{"formula": "trigonal Nb4Cu2MoO9", "sg": "P-3, no. 147", "xc": "ML-r2SCAN meta-GGA", "remark": "without LO-TO splitting", "maximum zone-center phonon frequency (no LO-TO splitting) [cm⁻¹]": 698}
{"formula": "monoclinic ThBeZn2Si6O17", "sg": "P2_1/c, no. 14", "xc": "ML-r2SCAN0", "remark": "without LO-TO splitting", "maximum zone-center phonon frequency (no LO-TO splitting) [cm⁻¹]": 1250}